Estimated by a model fitted to DFT

{"formula": "bulk hexagonal BN", "case": "Ca on B's site next to Si on B's site", "xc": "ML-HSE06", "binding energy with the Fermi level at the conduction band's bottom [eV]": 0.5}